Learned estimates of DFT results for real and hypothetical materials.

According to ML-r2SCAN with HSE06 band edges, a mercury vacancy in rhombohedral ordered Cd$_{0.8}$Hg$_{0.2}$S [R3m] (in the growth environment that most promotes this defect) (remark: further charges may be stable) has a formation energy with Fermi level in mid gap of 1.94 eV. At the ML-r2SCAN with HSE06 band edges level, Ca on Sr's site in BaSr2F6 [I4/mmm] (in the growth that favours it most) (remark: further charges may be stable) shows a formation energy with Fermi level in mid gap of -0.02 eV. At the ML model of the study of a defect (r2SCAN, against HSE06's band edges) level, interstitial Mg in FeGeSi30 [P1] (remark: further charges may be stable) shows a defect's formation energy in mid-gap, under the growth that favours it of 1.62 eV. At the ML-r2SCAN with HSE06 band edges level, a germanium-on-titanium antisite defect in monoclinic TiGeO$_{4}$ [P2/c] (in the growth environment that most promotes this defect) (remark: further charges may be stable) shows a formation energy with Fermi level in mid gap of 0.19 eV. At the ML-r2SCAN with HSE06 band edges level, an aluminum-for-magnesium substitution in tetragonal ordered Mg$_{0.25}$Zn$_{0.75}$Se [I$\bar{4}$2m] (in the growth environment that most promotes this defect) (remark: further charges may be stable) shows a formation energy with Fermi level in mid gap of -0.46 eV. According to ML-r2SCAN with HSE06 band edges, interstitial lanthanum in monoclinic La$_{2}$Si$_{2}$O$_{7}$ [P2$_{1}$/c] (in the growth environment that most promotes this defect) (remark: further charges may be stable) has a formation energy with Fermi level in mid gap of 2.13 eV. At the ML-r2SCAN+rVV10 with HSE06 band edges level, F vacancy in ZnF2·2H2O [C2/m] (in the growth that favours it most) (remark: further charges may be stable) shows a formation energy with Fermi level in mid gap of 0.72 eV. According to ML-r2SCAN with HSE06 band edges, an indium-on-bismuth antisite defect in monoclinic In$_{3}$Si$_{2}$Bi$_{3}$O$_{13}$ [C2] (in the growth environment that most promotes this defect) (remark: further charges may be stable) has a formation energy with Fermi level in mid gap of 1.02 eV.